Estimated by a model fitted to DFT

Calculations on a film of Ta2Si (101) on Ta2C (0001) with estimated r2SCAN+rVV10 yield a W_sep of 4.79 J/m².